Formula & Space group & System & Theory & Energy to exchange two nearby atoms [eV] \\
\hline
Sr4P2Te & Fd-3m & P–Te antisite pair, charge: 0 & ML-r²SCAN+rVV10 & 0.6 \\
YSF & P4/nmm & F–S antisite pair, charge: 0 & ML-DFT (r2SCAN) & 2.2 \\
Ti2CoNi & P4/mmm & Ni and Ti on each other's sites, charge: 0 & ML-DFT (r2SCAN) & 1.1 \\
Ni7Pt & Fm-3m & Pt–Ni antisite pair, charge: 0 & ML-DFT (r2SCAN) & 0.0 \\
PdPtAl2 & Fm-3m & Pt–Pd antisite pair, charge: 0 & ML-DFT (r2SCAN) & 0.2 \\
InTaO4 & P2/c & In–Ta antisite pair, charge: 0 & ML-DFT (r2SCAN) & 1.5 \\
melilite-type Ca2MgSi2O7 & - & Mg–Si antisite pair, charge: 0 & ML-DFT (r2SCAN) & 2.6 \\
LaAgSn & P63mc & Ag and Sn on each other's sites, charge: 0 & ML-DFT (r2SCAN) & 1.5 \\
Li3Ce2ThSe6 & C2/m & Ce–Li antisite pair, charge: 0 & ML-DFT (r2SCAN) & 0.7 \\
HfGeO4 & I41/amd & Ge and Hf on each other's sites, charge: 0 & ML-DFT (r2SCAN) & 4.0 \\
Nb2Fe3Sn2 & R3m & Nb and Sn on each other's sites, charge: 0 & ML-DFT (r2SCAN) & 1.4 \\
Mg4V2O9 & P21 & V and Mg on each other's sites, charge: 0 & ML-DFT (r2SCAN) & 1.6 \\
PtS2 & P-3m1 & Pt–S antisite pair, charge: 0 & ML-DFT (r2SCAN) & 3.6 \\
YGe2 & Cmcm & Ge–Y antisite pair, charge: 0 & ML-DFT (r2SCAN) & 3.1 \\
BaSrHf2O6 & P4/mmm & Ba–Sr antisite pair, charge: 0 & ML-DFT (r2SCAN) & 0.1 \\
BaSiO3 & P-1 & Si–Ba antisite pair, charge: 0 & ML-DFT (r2SCAN) & 6.2 \\
Er3Cu3Sb4 & C2 & Cu–Er antisite pair, charge: 0 & ML-r²SCAN+rVV10 & 3.3 \\
La2SnSb & R-3m & Sn–La antisite pair, charge: 0 & ML-DFT (r2SCAN) & 3.7 \\
NaCr2S4 & P2/m & Cr–S antisite pair, charge: 0 & ML-DFT (r2SCAN) & 4.3 \\
Ag3V(SO4)3 & P-1 & S–Ag antisite pair, charge: 0 & ML-DFT (r2SCAN) & 4.4 \\
MoGe2 & I4/mmm & Ge and Mo on each other's sites, charge: 0 & ML-DFT (r2SCAN) & 4.7 \\
SrV3Si4Ge3 & P63/mmc & V–Ge antisite pair, charge: 0 & ML-DFT (r2SCAN) & 2.9 \\
Ca2Sc3NbAl4Pd12 & R-3m & Pd–Nb antisite pair, charge: 0 & ML-DFT (r2SCAN) & 0.5 \\
As2Se3 & C2/m & As–Se antisite pair, charge: 0 & ML-r²SCAN+rVV10 & 1.3 \\